Surrogate-model predictions for real and hypothetical materials (not calculations):

We ran ML-r2SCAN+rVV10 on tetragonal Ba₄AlSb₄ (space group #137) and found that its E_coh per atom is 3.78 eV/atom.

When tetragonal Y₁₀Sb₃Ru₅ (space group #129) is calculated with ML-r2SCAN, the E_coh per atom is 5.22 eV/atom.